Estimates, from a fitted model

Each compound, then its ML-estimated Hill shear modulus [GPa]
Cd2Al2Se2S3 = 20.3
Rb4Co3F10 = 31.5
Te0.8Ti0.2O2 = 40.6
Ba0.42Ni4Sb9.03Sn2.97 (Im-3, no. 204) = 42.9
RhPPt2 = 53
LuGe3 = 44.9
Tb2GeC = 57
P(CoB)2 = 120